- glassy AlAsTe (atomic ratio Al:As:Te = 10:28:62): ML-r²SCAN with HSE06's shift (remark: a learned potential made the glass; this method failed a lab check) estimated optical band gap Eg from the Tauc plot 0.73 eV
- LiBr2·2H2O [C2/m]: ML-r²SCAN+U+rVV10 and PBEsol+U static dielectric constant 7.4
- crystalline HfMoN2 on amorphous SiO2: ML-r2SCAN (remark: a learned potential made the glass) unrelaxed work of separation 1.38 J m⁻²
- Fm-3m TaN(100) on P4/nmm SnO(001): ML-r²SCAN+rVV10 with HSE06 band edges (remark: this method failed a lab check) electron Schottky barrier -0.30 eV
- TiRh [Pnma], (001) surface: ML-r2SCAN workfunction 4.12 eV
- Sc2YTe4 [Cm]: ML-HSE06 estimated bandgap energy 0.00 eV
- SrGd₂ZnO₅ [#62], (0 1 1)-oriented surface: ML-r2SCAN DFT-r2SCAN adsorption energy of atomic chlorine -0.94 eV
- MgPdTe [#62]: ML-r2SCAN G-modulus 21.7 GPa
- Ca4NS [P2/m]: ML-r2SCAN (remark: without LO-TO splitting) ω_max(Γ) 403 cm⁻¹
- ordered Ba₀.₇₅Ca₀.₂₅O [#123], (1 1 0)-oriented surface: ML-r2SCAN surface energy σ 0.41 J m⁻²
- Er₂Co₁₇Mo₁₂As₇Rh₁₂ [#6], (0 0 1)-oriented surface: ML-r2SCAN workfunction 4.02 eV
- TiNi3 on InGaP2(110): ML-r²SCAN with HSE06 band edges (remark: this method failed a lab check) electron Schottky barrier 0.77 eV